At the ML-DD-RSH-CAM with spin-orbit coupling level, Ag9Li6As5Se20 (Pnma, #62) shows an estimated Eg of 1.79 eV.
According to an ML model of an optimally tuned hybrid with spin-orbit coupling, InMnY3S7 (P6_3, #173) has an estimated Eg of 3.00 eV.
At the ML-hybrid DFT (HSE06) level, NbIn23As8Te24 (Cm, #8) shows an estimated Eg of 0.65 eV.
According to ML-hybrid DFT (HSE06), InRu2Y6 (Immm, #71) has an estimated Eg of 0.00 eV.
At the ML-hybrid DFT (HSE06) level, CaLa2Ta2NiS10 (Pm) shows an estimated Eg of 0.83 eV.
At the ML-hybrid DFT (HSE06) level, CdMg2Tl3F9 (P-3m1, #164) shows an estimated Eg of 5.30 eV.
According to ML-hybrid DFT (HSE06), SrCaAgF5 (Immm) has an estimated Eg of 4.22 eV.
According to ML-hybrid DFT (HSE06), Hg3TlRb4F12 (Im-3m, #229) has an estimated Eg of 0.00 eV.
According to ML-DD-RSH-CAM with spin-orbit coupling, Ga5As3O3 (Cm, #8) has an estimated Eg of 1.57 eV.
According to ML-hybrid DFT (HSE06), Ca4ZnO5 (Ccc2) has an estimated Eg of 4.15 eV.
According to ML-GW (G0W0 from HSE06), Cd4RbP3 (P4/mmm, #123) has an estimated Eg of 1.30 eV.
At the ML-hybrid DFT (HSE06) level, AuOF (R-3, #148) shows an estimated Eg of 3.27 eV.
According to ML-hybrid DFT (HSE06), MoRe4Ca3Se5O15 (Aem2, #39) has an estimated Eg of 1.66 eV.
According to ML-DD-r2SCANH with spin-orbit coupling, La2O3 (P6_3mc, #186) has an estimated Eg of 5.84 eV.
At the ML-hybrid DFT (HSE06) level, CdCs2GeS4 (C2/c, #15) shows an estimated Eg of 3.31 eV.
At the ML-hybrid DFT (HSE06) level, W5Sn5Co4AlTa6 (P-3m1, #164) shows an estimated Eg of 0.00 eV.